Surrogate-model predictions

cubic InTe(100)/hexagonal SrAgP(10-14) interface
functional: estimated r2SCAN+rVV10
remark: this method failed a lab check: work of separation
work of interfacial separation: 0.95 J m-2

tetragonal Sn(110)/trigonal SrMg2N2(10-11) interface
functional: estimated r2SCAN+rVV10
remark: this method failed a lab check: work of separation
work of interfacial separation: 0.8 J m-2

Pm-3m SrTl(110) on Fm-3m K2Te(111)
functional: estimated r2SCAN+rVV10
remark: this method failed a lab check: work of separation
work of interfacial separation: 0.32 J m-2

cubic NbRh3(100)/cubic ZnS(110) interface
functional: estimated r2SCAN+rVV10
remark: this method failed a lab check: work of separation
work of interfacial separation: 2.28 J m-2

cubic ScPd3(111)/GaSe(0001) [P-6m2] interface
functional: estimated r2SCAN+rVV10
remark: this method failed a lab check: work of separation
work of interfacial separation: 0.99 J m-2

cubic VIr3(111)/hexagonal MoTe2(0001) interface
functional: estimated r2SCAN+rVV10
remark: this method failed a lab check: work of separation
work of interfacial separation: 1.47 J m-2

hexagonal Nb5N6(0001)/cubic YPt2(111) interface
functional: estimated r2SCAN+rVV10
work of interfacial separation: 4.02 J m-2

hexagonal Mo2GaC(0001)/tetragonal Ca4P2O(001) interface
functional: estimated r2SCAN+rVV10
remark: this method failed a lab check: work of separation
work of interfacial separation: 1.95 J m-2

cubic PtSn2(110)/orthorhombic AgCd2GaS4(100) interface
functional: estimated r2SCAN+rVV10
remark: this method failed a lab check: work of separation
work of interfacial separation: 0.63 J m-2

Fd-3m ScNi2(110) on I4/m Ti5Se4(100)
functional: estimated r2SCAN+rVV10
work of interfacial separation: 1.89 J m-2

orthorhombic Ag2O3(110)/tetragonal KN3(112) interface
functional: estimated r2SCAN+rVV10
work of interfacial separation: 0.86 J m-2

cubic Mo(100)/monoclinic Co2Al9(001) interface
functional: estimated r2SCAN+rVV10
work of interfacial separation: 4.76 J m-2

cubic Au(111)/orthorhombic Cu2GeTe3(101) interface
functional: estimated r2SCAN+rVV10
work of interfacial separation: 1.32 J m-2

rhombohedral HgIn(01-12)/cubic VIr3(111) interface
functional: estimated r2SCAN+rVV10
work of interfacial separation: 2.67 J m-2

tetragonal Sn(101)/orthorhombic CrB(010) interface
functional: estimated r2SCAN+rVV10
work of interfacial separation: 3.1 J m-2

orthorhombic Ag2BaSnS4(010)/orthorhombic MgTi2O5(001) interface
functional: estimated r2SCAN+rVV10
work of interfacial separation: 0.38 J m-2

MgF2(101) (rutile type)–In(101) interface
functional: estimated r2SCAN+rVV10
remark: this method failed a lab check: a work of adhesion's change between two substrates
work of separation (WoS): 0.29 J m-2

tetragonal MnPt(101)/cubic PdSb2(100) interface
functional: estimated r2SCAN+rVV10
work of interfacial separation: 1.89 J m-2

P4/nmm ZrS(001) on Fd-3m YPt2(110)
functional: estimated r2SCAN+rVV10
work of interfacial separation: 1.59 J m-2

cubic RuAl(110)/cubic CuI(110) interface
functional: estimated r2SCAN+rVV10
remark: this method failed a lab check: work of separation
work of interfacial separation: 1.37 J m-2

I4/mcm V5Si3(110) on I4/mmm VNi3(101)
functional: estimated r2SCAN+rVV10
work of interfacial separation: 5.09 J m-2

tetragonal IrO2(101)/W(110) [Im-3m] interface
functional: estimated r2SCAN+rVV10
work of interfacial separation: 4.88 J m-2

rhombohedral Ni3S2(10-11)/cubic BaNbO3(100) interface
functional: estimated r2SCAN+rVV10
work of interfacial separation: 1.87 J m-2

Cmcm CsCuO(100) on P42/nmc ZrO2(001)
functional: estimated r2SCAN+rVV10
work of interfacial separation: 1 J m-2